Estimates for ideal, clean interfaces

crystal	functional	remark	work of separation [J/m²]
fcc Cu(110)/monoclinic Lu2WO6(001)	surrogate r²SCAN+rVV10	this method failed a lab check: work of separation	1.5
Pm-3m YbIn(111) on Pm-3m Fe4N(100)	surrogate r²SCAN+rVV10	-	2.8
Im-3m V(100) on C2/m CuNbO3(021)	surrogate r²SCAN+rVV10	this method failed a lab check: work of separation	3
P21/c Ca3WO6(010) on Fd-3m Ge(110)	surrogate r²SCAN+rVV10	-	1.3
hexagonal MgB2(10-10)/trigonal Ti3O(0001)	surrogate r²SCAN+rVV10	-	6.1
hexagonal YCu5(11-21)/bcc Mo(110)	surrogate r²SCAN+rVV10	-	3.6
B2 ErMg(111)/tetragonal Hf2Ge(112)	surrogate r²SCAN+rVV10	-	3.2
Fm-3m Na2S(111) on P42/mnm TiO2(101)	surrogate r²SCAN+rVV10	-	0.4
tetragonal NbPd3(001)/L12 CuAu3(110)	surrogate r²SCAN+rVV10	-	3.7
Pm-3m LaSn3(100) on P3221 SiO2(10-11)	surrogate r²SCAN+rVV10	this method failed a lab check: work of separation	2.2
hexagonal Mg(10-11)/body-centered tetragonal In(110)	surrogate r²SCAN+rVV10	-	1.3
Cmcm Nb2B3(010) on P-3m1 SnS2(0001)	surrogate r²SCAN+rVV10	this method failed a lab check: work of separation	2.9
tetragonal BaTiO3(110)/cubic PbTiO3(110)	surrogate r²SCAN+rVV10	-	2.8
marcasite-type NiSb2(010)/hexagonal SrPd5(10-10)	surrogate r²SCAN+rVV10	-	2.9
tetragonal HfH2(101)/cubic Co2MnGa(100)	surrogate r²SCAN+rVV10	-	3.6
cubic Laves phase YNi2(111)/cubic Ca(111)	surrogate r²SCAN+rVV10	-	1.8
Pm-3m ScPt3(110) on P63/mcm Zr5Al3C(10-10)	surrogate r²SCAN+rVV10	-	4.8
perovskite KMgH3(110)/orthorhombic OsAs2(010)	surrogate r²SCAN+rVV10	-	1.7
fluorite-type NiSi2(110)/fcc Pt(110)	surrogate r²SCAN+rVV10	-	4.5
fcc Pt(111)/cubic InP(100)	surrogate r²SCAN+rVV10	this method failed a lab check: work of separation	3.4
hexagonal ZrB2(11-20)/tetragonal NbAs(103)	surrogate r²SCAN+rVV10	-	2.4
cubic Laves phase ZrW2(111)/cubic KBr(100)	surrogate r²SCAN+rVV10	this method failed a lab check: work of separation	0.7
P4/nmm TaMoN(001) on I-42m Ag2BaGeS4(001)	surrogate r²SCAN+rVV10	this method failed a lab check: work of separation	1
F-43m InP(111)B on Fm-3m PbSe(111)	surrogate r²SCAN+rVV10	-	1.1
fcc Cu(111)/trigonal Ni2In3(10-10)	surrogate r²SCAN+rVV10	-	2.7
tetragonal TaAs(001)/trigonal Ta2C(0001)	surrogate r²SCAN+rVV10	-	4.6
tetragonal ZrO2(100)/tetragonal CdZnTe2(112) [zincblende (110)]	surrogate r²SCAN+rVV10	-	0.7
R-3 Pd20Te7(01-12) on P63/mmc NiSb(10-11)	surrogate r²SCAN+rVV10	-	2.4
Pm-3n W(100) on P42/nmc HfO2(001)	surrogate r²SCAN+rVV10	this method failed a lab check: work of separation	2.8